Estimated by a model fitted to DFT

| formula | symmetry | system | functional | remark | result |
|---|---|---|---|---|---|
| low quartz (SiO₂) | - | (Siᵢ + v_O) complex | ML-estimated HSE | shallow levels aren't counted | E(-/0) - E_VBM 6.56 eV |
| cubic GaP | - | complex of an interstitial vanadium atom and a zinc substitutional on gallium | estimated HSE | shallow levels aren't counted | E(-/0) - E_VBM 2.12 eV |
| hexagonal La₂O₃ | - | vacancy-assisted diffusion of substitutional carbon on oxygen sites, doubly negative | surrogate r²SCAN | - | migration barrier 2.16 eV |
| corundum (Al₂O₃) | - | (Zr_Al + Sn_Al) complex | ML-predicted HSE | shallow levels aren't counted | E(0/2+) - E_VBM 4.81 eV |
| ZnTe | F-43m | Sb migration by the vacancy mechanism, zinc-blende, on Zn's site, paired with a vacancy of Zn, charge +1 | ML-r²SCAN | - | migration barrier 1.72 eV |
| α-quartz GeO2 | P3121 | Cl on O's site next to interstitial Li | surrogate HSE | shallow levels aren't counted | E(0/2+) - E_VBM 3.85 eV |
| β-Ga₂O₃ | - | vacancy-assisted diffusion of substitutional iodine on oxygen sites, singly positive | ML-predicted r²SCAN | - | migration barrier 3.6 eV |
| In2O3 | Ia-3 | Ti migration by the interstitial mechanism, bixbyite, charge +3 | ML-r²SCAN | - | migration barrier 1.45 eV |
| cuprite Cu₂O | - | vanadium diffusing interstitially, net charge +5 | estimated HSE | - | migration barrier 1.01 eV |
| monoclinic ZrO2 | P21/c | W on Zr's site next to interstitial C | ML-estimated HSE | shallow levels aren't counted | E(+/2+) - E_VBM 2.82 eV |
| monoclinic HfO₂ | P2₁/c | (Nᵢ + Ca_Hf) complex | ML-estimated HSE | - | E_bind (> 0 is attractive) for (Ca_Hf-Nᵢ)⁺ from Ca_Hf²⁻ + Nᵢ³⁺ 2.37 eV |
| hexagonal GaN | - | (Hf_Ga + C_Ga) complex | ML-HSE | - | E_bind (> 0 is attractive) for (C_Ga-Hf_Ga)⁺ from C_Ga⁺ + Hf_Ga⁺ + e⁻ 0.55 eV |
| cubic Y₂O₃ | Ia3̄ | (Oᵢ + Zn_Y) complex | estimated HSE | shallow levels aren't counted | E(0/+) - E_VBM 1.18 eV |
| diamond cubic Si | Fd3̄m | (Hᵢ + Cuᵢ) complex | estimated HSE | - | E_bind (> 0 is attractive) for (Cuᵢ-Hᵢ)²⁺ from Cuᵢ⁺ + Hᵢ⁺ -0.21 eV |
| wurtzite AlN | - | (v_Al + Mo_Al) complex | ML-predicted HSE | - | E_bind (> 0 is attractive) for (Mo_Al-v_Al)⁺ from Mo_Al⁺ + v_Al⁰ 2.17 eV |
| wurtzite ZnO | P6₃mc | (Liᵢ + C_O) complex | estimated HSE | - | E_bind (> 0 is attractive) for n-type limit, EF = Ec 0.82 eV |